Machine-learning estimates for possibly hypothetical materials.

CsErZnO3 (Cmcm), at 300 K by ML-r2SCAN+rVV10 -> isotopically pure lattice thermal conductivity 4.4 W/(m K)
interface of In0.375Ga0.625As0.5Sb0.5 with HgZnTe (Hg content 6.25%) grown on In0.25Ga0.75Sb(001) by ML-HSE06 with spin–orbit coupling (remark: this method failed a lab check) -> hole barrier from the first layer into the second 0.46 eV
amorphous Al0.78Ba0.17B0.05OxNy (N/(N+O) = 0.76) by ML-r2SCAN+rVV10 (remark: a learned potential made the glass) -> Young's modulus 139 GPa
C4H8GaNaO4 (P-1) by ML-r2SCAN and r2SCAN+rVV10 -> static permittivity 3.79